ML-r2SCAN meta-GGA gives tetragonal ScHf3Co8 in I4/m, No. 87 a plasma energy of 2.66 eV.